Output of a DFT surrogate for materials that may not exist (not calculations).

[ML-r²SCAN+rVV10 with HSE06 band edges] ZrSiTe–monolayer MoTe2 interface (remark: this method failed a lab check): barrier height ΦBn = 1.17 eV
[ML-r²SCAN+rVV10 with HSE06 band edges] MnGa(001) contact on MgAl2O4(110) (remark: this method failed a lab check): barrier height ΦBn = 2.95 eV
[ML-r²SCAN with HSE06's shift] melt-quenched amorphous SiO2-La2O3-Al2O3 (molar ratio 85.1:12.1:2.9) (remark: a learned potential made the glass; this method failed a lab check): predicted Tauc band gap = 6.60 eV
[ML-r²SCAN with HSE06 band edges] NaInSe2 in I-42d, Na self-interstitial (Na_i), at the allowed chemical potentials that minimize its formation energy (remark: further charges may be stable): formation energy for EF in the middle of the band gap = -0.03 eV
[ML-r²SCAN+rVV10] AgBr(100)/tetragonal ZrO2(001) interface (remark: this method failed a lab check): work of separation per unit area = 0.55 J m-2
[ML-HSE06] In2ZnSe4(110) slab in I4/m, from the bulk band edges: valence band maximum below the vacuum level = 6.51 eV
[an ML model of a dielectric-dependent hybrid + SOC] junction between BaTi0.75Hf0.25O3 and KNbO3, strained to GdGaO3 (001) (remark: this method failed a lab check): hole barrier from BaHf0.25Ti0.75O3 into KNbO3 = 0.10 eV
[ML-r²SCAN+rVV10] TiS2–monolayer SnSe interface: unrelaxed W_sep = 0.41 J m-2
[ML-PBEsol] TaMo3F2 in P4mm: bulk modulus B0 = 167 GPa
[ML-r2SCAN] BaCl2RhF8 in C2/m: predicted electronic band gap = 0.35 eV
[ML-r2SCAN] RaMg2(CO3)2F2 in Cmcm (remark: without LO-TO splitting): ω_max(Γ) = 1520 cm-1
[ML-r2SCAN] NbN contact on CdZnTe2(001): interfacial energy γ = 0.29 J m-2
[ML-r2SCAN] IrSbTe(010) slab in P2_1/c, from the bulk band edges: valence band maximum below the vacuum level = 5.20 eV
[ML-r2SCAN] Ag2LiP7 in P-1, temperature: 300: mean κ_lat at 300 K with no phonon–isotope scattering (r2SCAN phonon BTE) = 1.00 W/mK
[ML-r2SCAN] Li2Pd5Cu in I4/mmm, (112) surface: E_surf = 1.43 J m-2
[ML-HSE06] GeIrTe in P2_1, Ir vacancy (VIr) (remark: further charges may be stable): (+1/0) thermodynamic transition level above the valence band edge = 0.47 eV